film of tungsten digermanide on 6H-SiC(0001) by ML-r²SCAN with HSE06 band edges (remark: this method failed a lab check) => electron Schottky barrier 1.25 eV
YB12 on BeTe(001) by ML-r²SCAN with HSE06 band edges (remark: this method failed a lab check) => electron Schottky barrier 1.47 eV
Ta3B4 on Si(110), with segregated W by ML-r²SCAN with HSE06 band edges (remark: this method failed a lab check) => electron Schottky barrier 0.51 eV
film of Er$_{5}$Si$_{3}$ on silicon(001) by ML-r²SCAN with HSE06 band edges (remark: this method failed a lab check; 4f levels left out) => electron Schottky barrier 0.20 eV
Hf5Sn3 on AlN(0001) by ML-r²SCAN with HSE06 band edges (remark: this method failed a lab check) => electron Schottky barrier 2.17 eV
film of Ta$_{2}$Co on AlGaN$_{2}$(0001) by ML-r²SCAN with HSE06 band edges (remark: this method failed a lab check) => electron Schottky barrier 1.05 eV
film of ZrBi on gallium nitride (0001) by ML-r²SCAN with HSE06 band edges (remark: this method failed a lab check) => electron Schottky barrier 0.55 eV
film of ruthenium diboride on β-Ga$_{2}$O$_{3}$(001) by ML-r²SCAN with HSE06 band edges (remark: this method failed a lab check) => electron Schottky barrier 0.30 eV
film of Lu$_{5}$Si$_{3}$ on silicon(001), with Ge segregated at the interface by ML-r²SCAN with HSE06 band edges (remark: this method failed a lab check) => electron Schottky barrier 0.18 eV
film of ruthenium diboride on 6H-SiC(0001) by ML-r²SCAN with HSE06 band edges (remark: this method failed a lab check) => electron Schottky barrier 1.32 eV
film of rhodium monotelluride on SiGe(110) by ML-r²SCAN with HSE06 band edges (remark: this method failed a lab check) => electron Schottky barrier 0.74 eV
Rh2Si on AlN(0001) by ML-r²SCAN with HSE06 band edges (remark: this method failed a lab check) => electron Schottky barrier 2.70 eV
film of ScIn$_{3}$ on germanium(110) by ML-r²SCAN with HSE06 band edges (remark: this method failed a lab check) => electron Schottky barrier 0.45 eV
film of thulium on aluminum phosphide (001) by ML-r²SCAN with HSE06 band edges (remark: this method failed a lab check; 4f levels left out) => electron Schottky barrier 0.17 eV
film of Pt$_{3}$Sn on aluminum arsenide (001) by ML-r²SCAN with HSE06 band edges (remark: this method failed a lab check) => electron Schottky barrier 0.91 eV
ErSb on 3C-SiC(001) by ML-r²SCAN with HSE06 band edges (remark: this method failed a lab check; 4f levels left out) => electron Schottky barrier 0.50 eV